Machine-learning estimates, not calculations

When tetragonal BaZrN2(001) on a tetragonal CuGaS2(110) substrate is calculated with surrogate r²SCAN+rVV10, the W_sep is 0.61 J m⁻². When tetragonal FeNi(100) on an orthorhombic CaTi2O4(021) substrate is calculated with surrogate r²SCAN+rVV10, the W_sep is 3.22 J m⁻². When P-3m1 Pr2O3(0001) on Cmc21 Ag2GeS3(010) is calculated with surrogate r²SCAN+rVV10, the W_sep is 1.04 J m⁻². When hexagonal CdSe(0001)B on a hexagonal CdS(0001)B substrate is calculated with surrogate r²SCAN+rVV10, the W_sep is 1.05 J m⁻². When tetragonal WB(112) on a cubic SrPd2(100) substrate is calculated with surrogate r²SCAN+rVV10, the W_sep is 2.73 J m⁻². We ran surrogate r²SCAN+rVV10 on D03 Fe3Al(110) on a cubic NaCl(100) substrate (remark: this method failed a lab check: work of separation) and found that its W_sep is 0.49 J m⁻². When tetragonal LaOCl(001) on a tetragonal Cu2S(101) substrate is calculated with surrogate r²SCAN+rVV10, the W_sep is 0.33 J m⁻². When a film of Y(0001) on Ta-terminated TaN(0001) (ε-TaN type) is calculated with surrogate r²SCAN+rVV10 (remark: this method has passed no lab check, and failed one on pairs that react), the W_sep is 4.13 J m⁻². We ran surrogate r²SCAN+rVV10 on hexagonal Cd(0001) on a pyrochlore Bi2Ru2O7(111) substrate and found that its W_sep is 1.03 J m⁻². We ran surrogate r²SCAN+rVV10 on a film of W(110) on orthorhombic perovskite-structured LaScO3(010) (remark: this method failed a lab check: a work of adhesion's change between two substrates) and found that its W_sep is 1.67 J m⁻². When Fddd TiSi2(001) on Pnma Sr2Ge(010) is calculated with surrogate r²SCAN+rVV10 (remark: this method failed a lab check: work of separation), the W_sep is 1.74 J m⁻². We ran surrogate r²SCAN+rVV10 on L12 ScRh3(111) on a cubic Ca(100) substrate and found that its W_sep is 2.32 J m⁻². We ran surrogate r²SCAN+rVV10 on bcc Li(100) on a hexagonal Dy(10-11) substrate and found that its W_sep is 1.3 J m⁻². We ran surrogate r²SCAN+rVV10 on monoclinic In6S7(101) on an InSe(0001) [P-6m2] substrate and found that its W_sep is 0.24 J m⁻². We ran surrogate r²SCAN+rVV10 on tetragonal Ni2B(110) on a delafossite PtCoO2(01-12) substrate and found that its W_sep is 2.75 J m⁻². When fcc Ag(111) on a δ-UO3(100) substrate is calculated with surrogate r²SCAN+rVV10 (remark: this method failed a lab check: work of separation), the W_sep is 0.75 J m⁻². We ran surrogate r²SCAN+rVV10 on cubic NbO(100) on a β′-NbRu(101) substrate and found that its W_sep is 4.7 J m⁻². We ran surrogate r²SCAN+rVV10 on Im-3m V(100) on Imm2 Cu2GeTe3(010) and found that its W_sep is 2.45 J m⁻². When tetragonal FePt(101) on a cubic BaO(100) substrate is calculated with surrogate r²SCAN+rVV10 (remark: this method failed a lab check: work of separation), the W_sep is 0.71 J m⁻². When P63/mmc Ta2AlC(0001) on P63mc CdS(10-10) is calculated with surrogate r²SCAN+rVV10 (remark: this method failed a lab check: work of separation), the W_sep is 2.38 J m⁻². When Ni(111) on Li2O(111) (antifluorite structure) is calculated with surrogate r²SCAN+rVV10 (remark: this method failed a lab check: a work of adhesion's change between two substrates), the W_sep is 0.73 J m⁻². When Ag(001) on LaB6(111) (calcium hexaboride structure) is calculated with surrogate r²SCAN+rVV10 (remark: this method has passed no lab check, and failed one on pairs that react), the W_sep is 1.37 J m⁻². We ran surrogate r²SCAN+rVV10 on cubic TbHg(111) on a hexagonal TaB2(0001) substrate and found that its W_sep is 3.78 J m⁻². We ran surrogate r²SCAN+rVV10 on TaN(10-11) [P-6m2] on a bcc Na(100) substrate and found that its W_sep is 1.22 J m⁻². We ran surrogate r²SCAN+rVV10 on cubic CoGa(110) on a tetragonal CuGaSe2(110) substrate (remark: this method failed a lab check: work of separation) and found that its W_sep is 1.15 J m⁻². When P4/nmm BiOBr(001) on P4/nmm PbClF(001) is calculated with surrogate r²SCAN+rVV10, the W_sep is 0.41 J m⁻². When cubic RuAl(100) on a D0a TaNi3(001) substrate is calculated with surrogate r²SCAN+rVV10, the W_sep is 4.83 J m⁻². When cubic La(100) on a hexagonal K3Bi(0001) substrate is calculated with surrogate r²SCAN+rVV10 (remark: this method failed a lab check: work of separation), the W_sep is 0.53 J m⁻². We ran surrogate r²SCAN+rVV10 on hexagonal YCu5(10-10) on a β-BaCu4S3(010) substrate (remark: this method failed a lab check: work of separation) and found that its W_sep is 1.63 J m⁻². When orthorhombic TiGe2(111) on a hexagonal CdS(11-20) substrate is calculated with surrogate r²SCAN+rVV10 (remark: this method failed a lab check: work of separation), the W_sep is 0.5 J m⁻². When Al(001) on ZnWO4(010) (wolframite structure) is calculated with surrogate r²SCAN+rVV10 (remark: this method failed a lab check: a work of adhesion's change between two substrates), the W_sep is 1.08 J m⁻². We ran surrogate r²SCAN+rVV10 on rhombohedral AlF3(10-14) on an orthorhombic Ag2GeO3(001) substrate and found that its W_sep is 1.55 J m⁻².